Calculated results with some random noise added

* 3C-SiC, B on C's site next to interstitial H: approximate HSE06 charge-neutral pair binding energy 3.5 eV
* polar orthorhombic HfO2 (space group Pca21), Ti on Hf's site next to a vacancy of Hf: approximate HSE06 (remark: the host may rearrange around Ti_Hf–v_Hf(-1); Ti_Hf–v_Hf can rearrange into a lower defect) -1/-2 level, VBM-referenced 1.83 eV
* α-Al2O3 (space group R-3c), nearest-neighbour pair of Ca substituting for Al and C at a site normally held by Al: approximate HSE06 binding energy associated with C_Al(+1) + Ca_Al(0) → C_Al–Ca_Al(+1) 1.36 eV
* zinc-blende GaAs (space group F-43m), Mg atom occupying a Ga site paired with a Ga vacancy: approximate HSE06 (remark: Mg_Ga–v_Ga(0) can rearrange into a lower defect; the host may rearrange around Mg_Ga–v_Ga(0); Mg_Ga–v_Ga can rearrange into a lower defect; v_Ga can rearrange into a lower defect) binding energy in the neutral charge state 0.94 eV
* bixbyite Y2O3, complex of N at a site normally held by O and the N-on-O substitution at nearest-neighbour separation: approximate HSE06 +2/+1 level relative to the VBM 2.74 eV
* wurtzite GaN, complex of Mn replacing a Ga atom and O in place of one N atom: approximate HSE06 binding energy of the pair in charge state +2 -0.34 eV
* monoclinic ZrO2, Ge at a Zr site paired with Ge in place of one Zr atom: approximate HSE06 CBM-referenced depth of ε(0/-2) 1.62 eV
* β-Ga2O3, substitutional Be on the Ga sublattice paired with Ge in place of one Ga atom: approximate HSE06 binding energy (positive if they attract) (Be_Ga(-1) + Ge_Ga(+1) → Be_Ga–Ge_Ga(0)) 0.27 eV
* cubic BN, 0 state of interstitial Pt: approximate r2SCAN migration barrier (in all three dimensions) 4.56 eV
* α-quartz SiO2, one Li atom in an interstitial position in the first coordination shell of a single C atom replacing O: approximate HSE06 (remark: C_O–Li_i(+1) is lower with its parts further apart) complex binding energy for total charge +1 0.25 eV
* bixbyite Sc2O3, vacant oxygen site: approximate HSE06 (remark: at or just beyond a band edge in HSE06) -1/-2 ionization level above the VBM 5.58 eV